ML-r2SCAN gives ZnTi<sub>2</sub>NiIr<sub>2</sub>Al<sub>2</sub> (P-4m2, No. 115) a formation energy of -0.82 eV per atom. ML-r2SCAN predicts that a neutral Cu-site vacancy (V<sub>Cu</sub>) in PtCu<sub>3</sub> (Pm-3m, No. 221) (in the copper-rich limit) has a ΔE<sub>f</sub> of 1.25 eV. ML-r2SCAN gives a neutral N vacancy in Hf3Zr2Mn3N8 (Cmme) (N-rich) a ΔE<sub>f</sub> of 1.77 eV. ML-HSE06 with spin–orbit coupling gives the Al<sub>0.9375</sub>Ga<sub>0.0625</sub>As<sub>0.375</sub>P<sub>0.625</sub>/GaAs heterojunction, strained to GaP (001) (remark: this method failed a lab check) a valence band discontinuity ΔE<sub>v</sub> (positive if higher in Al<sub>0.9375</sub>Ga<sub>0.0625</sub>As<sub>0.375</sub>P<sub>0.625</sub>) of -0.96 eV. ML-HSE06 predicts that C<sub>12</sub>H<sub>12</sub>CoBr<sub>10</sub>O<sub>10</sub>Zn<sub>2</sub> (P-1, No. 2) has a predicted band gap E<sub>g</sub> of 3.79 eV. ML-r2SCAN+rVV10 gives a (10-11) slab of HgCd<sub>2</sub>TeS<sub>2</sub> (P6<sub>3</sub>, No. 173) (from the bulk band edges) an ionization potential of 5.79 eV. ML-r2SCAN+rVV10 with HSE06 band edges predicts that a film of CuBS<sub>2</sub>(101) on InP(100), fit 2 has a valence band discontinuity ΔE<sub>v</sub> (positive if higher in CuBS<sub>2</sub>) of -0.24 eV. ML-r2SCAN+rVV10 predicts that Dy<sub>4</sub>PbS<sub>7</sub> (Cm, No. 8) has a formation energy of -2.14 eV per atom. ML-r2SCAN with hybrid band edges predicts that amorphous Y0.8Nb0.2O1.7 on 4H-SiC (remark: a learned potential made the glass; this method failed a lab check) has a conduction band discontinuity ΔE<sub>c</sub> (positive if higher in Y<sub>0.8</sub>Nb<sub>0.2</sub>O<sub>1.7</sub>) of -0.17 eV. ML-r2SCAN gives amorphous SiO2/HfO2 with an oxide layer of 75% P and 25% Sn (remark: a learned potential made the glass; this method failed a lab check; the HfO2 is largely crystalline) a threshold voltage shift of -0.425 V. ML-r2SCAN+rVV10 predicts that Tl(0001) in contact with Ta<sub>2</sub>O<sub>5</sub>(110) (B-type pentoxide type) (remark: this method failed a lab check) has a work of separation of 0.62 J/m2. ML-r2SCAN gives ZrScGa (P4/nmm, No. 129) a predicted band gap E<sub>g</sub> of 0.00 eV. ML-r2SCAN gives Ca2As2S5 (Pca21) a predicted band gap E<sub>g</sub> of 1.37 eV. ML-HSE06 gives BaYInO<sub>4</sub> (P2<sub>1</sub>/c, No. 14) a formation energy of -2.67 eV per atom. ML-r2SCAN predicts that Ca<sub>3</sub>Rh<sub>8</sub>Pd (Fm-3m, No. 225) has a predicted band gap E<sub>g</sub> of 0.00 eV. ML-r2SCAN+rVV10 with HSE06 band edges gives V(110) on ZrSiO4(100) (zircon structure) a Φ<sub>Bn</sub> of 1.76 eV. ML-r2SCAN gives K<sub>6</sub>PdSn<sub>2</sub> (R-3m, No. 166) an incompressibility of 12.6 GPa. ML-r2SCAN+rVV10 predicts that SrCoO3 (Cm) has an incompressibility of 112 GPa. ML-r2SCAN gives a neutral O-site vacancy (V<sub>O</sub>) in Ba<sub>3</sub>Lu<sub>4</sub>O<sub>9</sub> (R3, No. 146) (in the oxygen-rich limit) a ΔE<sub>f</sub> of 6.64 eV. ML-r2SCAN predicts that a neutral Ir-site vacancy (V<sub>Ir</sub>) in Ti<sub>3</sub>YIr (Cmcm, No. 63) (in the iridium-rich limit) has a ΔE<sub>f</sub> of 4.24 eV. ML-r2SCAN+rVV10 with HSE06 band edges predicts that a film of ZnPdF<sub>6</sub>(01-12) on cubic GaN(110) has a valence band discontinuity ΔE<sub>v</sub> (positive if higher in ZnPdF<sub>6</sub>) of -2.18 eV. ML-r2SCAN with HSE06 band edges predicts that Ca vacancy in Ca2Co3O8 (C2/m) (remark: further charges may be stable) has a (0/-) level relative to the valence band maximum of 0.87 eV. ML-r2SCAN predicts that a neutral Ti-site vacancy (V<sub>Ti</sub>) in TiRhIr<sub>2</sub> (P4/mmm, No. 123) (in the titanium-rich limit) has a ΔE<sub>f</sub> of 5.34 eV. ML-r2SCAN predicts that NiOs (P4/mmm, No. 123) has a formation energy of 0.20 eV per atom. ML-r2SCAN+rVV10 gives CaTi<sub>2</sub>O<sub>4</sub>(001)/YMg(111) (remark: this method failed a lab check) a work of separation of 2.24 J/m2. ML-r2SCAN+rVV10 gives HgOsO<sub>6</sub> (C2/c, No. 15) an effective mass of electrons of 2.41 m0. ML-HSE06 predicts that tritin tetranitride (Fd-3m, No. 227) has a predicted band gap E<sub>g</sub> of 1.70 eV. ML-r2SCAN+D3 gives amorphous silicon-arsenic-selenium (5 at.% Si, 60 at.% As and 35 at.% Se) (remark: a learned potential made the glass) a formation energy E<sub>f</sub> of 0.01 eV per atom. ML-r2SCAN with HSE06 band edges gives VPt3 on InP(110) (remark: this method failed a lab check) a Φ<sub>Bn</sub> of 0.35 eV. ML-r2SCAN+rVV10 predicts that amorphous Si64Zr17In11W8 oxynitride with 39% N (remark: a learned potential made the glass) has a ΔE<sub>f</sub> of -2.13 eV per atom. ML-r2SCAN+rVV10 with HSE06 band edges gives monolayer SnSe on WSi2(110) (remark: this method failed a lab check) a Φ<sub>Bn</sub> of 0.58 eV. ML-HSE06 predicts that Mg<sub>4</sub>TeSe<sub>2</sub>S (I-42m, No. 121) has an electronic dielectric constant of 4.38.